These calculated values have been blurred a little, so none is exact

compound & space group & system & functional & remark & result \\
\hline
LiTaO3 & - & diffusing Cl interstitials carrying total charge -1, rhombohedral & approximate r2SCAN & In r2SCAN another form that isn't compact lies up to 0.3 eV below the one that the barrier counts from & energy barrier for diffusion (excluding formation) (in all three dimensions) 1.26 eV \\
monoclinic ZrO2 & - & Al_Zr-Cl_O complex & approximate HSE06 & the host may rearrange around Al_Zr–Cl_O(+4); the host may rearrange around Al_Zr(+1); the host may rearrange around Cl_O(+3) & binding energy (positive if they attract) (Fermi level at the host's own trapped hole's level) 2.21 eV \\
wurtzite AlN & P63mc & empty Al lattice site next to Ge substituting for Al & approximate HSE06 & v_Al can rearrange into a lower defect & fixed-charge binding energy (q = 0) 1.17 eV \\
cubic BN & - & V_B vacancy paired with a H atom at an interstitial site & approximate HSE06 & v_B(-3) may not be converged & binding energy (positive if they attract) (v_B(-3) + H_i(+1) → v_B–H_i(-2)) 7.54 eV \\
diamond (C) & - & Al-on-C substitution and Mg on the C sublattice on neighbouring sites & approximate HSE06 & - & charge-conserving binding energy for Al_C(0) + Mg_C(+1) → Al_C–Mg_C(+1) 3.66 eV \\
baddeleyite-type HfO2 & - & complex of yttrium replacing a hafnium atom and a Cu_i interstitial & approximate HSE06 & - & transition level for +1/0 relative to the VBM 2.84 eV \\
wurtzite GaN & - & nearest-neighbor pair of lithium at a gallium site and germanium in place of one gallium atom & approximate HSE06 & - & binding energy for E_F pinned at mid-gap 1.2 eV \\
diamond cubic Si & Fd-3m & 1NN complex of the Ge-on-Si substitution with Au on the Si sublattice & approximate HSE06 & - & binding energy (attraction positive) for Au_Si(+1) + Ge_Si(0) → Au_Si–Ge_Si(+1) -0.1 eV \\
fluorite CaF2 & - & nearest-neighbor pair of an Y atom occupying a Ca site and a Na atom occupying a Ca site & approximate HSE06 & the host may rearrange around Na_Ca–Y_Ca(-2) & 0/-2 transition level relative to the CBM (downward) 0.47 eV \\
bulk 2H-WS2 & - & Cl_S-O_S complex & approximate HSE06 & at or just beyond a band edge in HSE06 & 0/-1 transition level relative to the CBM (downward) 0.5 eV \\
HfSiO4 & I41/amd & Co in interstitial configuration carrying total charge 0, zircon-type, unpaired electrons: 1 & approximate HSE06 & - & long-range migration barrier (along [0 0 1]) 0.85 eV \\
InGaZnO4 & P2/m & Fe migration by the interstitial mechanism, ordered crystalline, charge +3, unpaired electrons: 5 & approximate HSE06 & - & energy barrier for diffusion (excluding formation) (along [0 1 0]) 1.06 eV \\